Q: What does ML-r²SCAN with hybrid band edges give for an InGaAs2 channel with an a-AlO1.29N0.14 dielectric (remark: a learned potential made the glass; this method failed a lab check)?
A: The conduction band offset (CBO, Al1O1.29N0.14 minus InGaAs2) is 2.88 eV.

Task: estimate the ML-r²SCAN with hybrid band edges result for a Ga2AsSb channel with an a-Al0.7Y0.3O1.09N0.27 dielectric (remark: a learned potential made the glass; this method failed a lab check).
Answer: conduction band offset (CBO, Al0.7Y0.3O1.09N0.27 minus Ga2AsSb) 2.27 eV